Surrogate-model predictions

ML-predicted HSE06 run on m-ZrO2, Sb_Zr-Ta_Zr associate finished: pairing energy (isolated defects minus complex) for Fermi level at the host's own trapped hole's level = -0.08 eV
ML-estimated HSE06 run on β-Si3N4, Zr_Si-Fe_i associate finished: pairing energy (isolated defects minus complex) for neutral defects = 0.66 eV
estimated HSE06 run on ordered Hf0.5Zr0.5O2 [Pc], Ga_Hf-Zn_Zr associate, ordered arrangement of the alloy atoms finished: pairing energy (isolated defects minus complex) for Ga_Hf[-3] + Zn_Zr[-2] → (Ga_Hf–Zn_Zr)[-5] = -0.5 eV
ML-estimated HSE06 run on HfO2 [Pca21], La on Hf's site next to interstitial Cu finished: pairing energy (isolated defects minus complex) for La_Hf[-1] + Cu_i[-1] → (La_Hf–Cu_i)[-2] = 0.35 eV